Machine-learning estimates, not calculations

## fluorite-type CaF$_{2}$ (space group Fm$\bar{3}$m, cubic), migration of the Be$_\text{Ca}$–V$_\text{Ca}$ pair, charge state -2
surrogate r2SCAN results
migration barrier: 1.34 eV

## MgO (space group Fm-3m), Ti migration by the vacancy mechanism, rock-salt, on Mg's site, paired with a vacancy of Mg, charge -1
estimated r2SCAN results
migration barrier: 2.85 eV

## monoclinic HfO$_{2}$ (space group P2$_{1}$/c, monoclinic), diffusion of interstitial palladium, charge state +4
surrogate r2SCAN results
migration barrier: 3.36 eV

## Si, diffusion of interstitial gallium, charge state 0
ML-predicted r2SCAN results
migration barrier: 1.07 eV

## La2O3 (space group P-3m1), Te migration by the vacancy mechanism, hexagonal, on O's site, paired with a vacancy of O, charge 0
estimated HSE06 results
migration barrier: 3.18 eV

## zinc telluride ZnTe, migration of the Sr$_\text{Zn}$–V$_\text{Zn}$ pair, charge state -2
surrogate HSE06 results
migration barrier: 1.66 eV

## tetragonal SnO (space group P4/nmm, tetragonal), diffusion of interstitial magnesium, charge state +2
surrogate HSE06 results
migration barrier: 0.65 eV

## zinc selenide ZnSe, diffusion of interstitial cobalt, charge state +2
ML-predicted HSE06 results
migration barrier: 0.45 eV